formula; symmetry; theory; highest phonon frequency [cm-1]
silver palladium yttrium oxide (Ag₃PdY₃O₈); C2/m; ML-r²SCAN; 635
SrCGe₂O₇; C2; ML-r²SCAN; 1366
Sc₂BBr₉; R-3; ML-r2SCAN+rVV10; 663
CaYAgSe2S; Cmcm; ML-r²SCAN; 279
RbB₃H₈; Pmn2₁; ML-r2SCAN+rVV10; 2672
Ba2GeSb2; P21/c; ML-r²SCAN; 230
LaMg₂Rh intermetallic; Cmcm; ML-r²SCAN; 271
ordered Ba₀.₈Ca₀.₂O; I4/m; ML-r²SCAN; 451
strontium magnesium tungsten oxide (Sr₂MgWO₆); P2₁/c; ML-r²SCAN; 846
ordered Cd₀.₅Mg₀.₅O; I-42d; ML-r²SCAN; 626
Tb3YFe2As5; I4/mmm; ML-r²SCAN; 252
Ti2Co3Pt4Au6S20; R3; ML-r²SCAN; 413
iron manganese fluoride (FeMn₂F₆); P-1; ML-r2SCAN+U+rVV10; 511
iron manganese oxide (FeMnO₂); C2/m; ML-r2SCAN+U; 571
silver scandium hafnium selenide (AgScHfSe₄); Imma; ML-r²SCAN; 280
LiTiO(NbO₄); I-4; ML-r²SCAN; 955
Al₂V₃NiPtO₉; Fddd; ML-r2SCAN+U; 779
La7Ni3; P63mc; ML-r²SCAN; 141
rubidium calcium zirconium fluoride (RbCaZrF₇); Cmcm; ML-r²SCAN; 612
SiVO₄; Pnnn; ML-r2SCAN+U; 1130
silver scandium titanium sulfide (AgScTiS₄); Imma; ML-r²SCAN; 388
cesium yttrium sulfide (CsYS₂); R-3m; ML-r2SCAN+rVV10; 308
TlSr(HCO₂)₃; P6₃22; ML-r2SCAN+U; 3010
Ra₄Mg(CN₂)₄F₂; P2₁/c; ML-r²SCAN; 2183